Ca2Al2Si2B (#12); ML-r2SCAN; modulus of elasticity in shear: 44 GPa
germanium/ZnS0.5Se0.125Te0.375 heterojunction (substrate: Si(110)); ML-HSE06 + SOC (remark: this method failed a lab check); band offset VBM(Ge) − VBM(ZnS0.5Se0.125Te0.375): 1.2 eV
Al3Sn/amorphous hafnium oxide interface; ML-r2SCAN (remark: a learned potential made the glass; this method failed a lab check); metal gate effective work function: 3.5 eV
La3F4Ga7 (001) surface (#12); ML-r2SCAN+rVV10; E_vac − EF: 3.5 eV
Mg5Zn11Te3Se12S (P2/c); ML-r2SCAN+rVV10; E_f: -0.9 eV/atom
La6Ga3Fe9Cu2 (#1); ML-r2SCAN; E_f: -0.1 eV/atom
amorphous As20Ge36Se44; ML-r2SCAN+rVV10 (remark: a learned potential made the glass); formation energy E_f: -0.1 eV/atom
triclinic CaGe2O5, Ca vacancy diffusion, ion charge: 2, path: the easiest; ML-r2SCAN on a learned potential's paths; migration energy ΔEm: 3.3 eV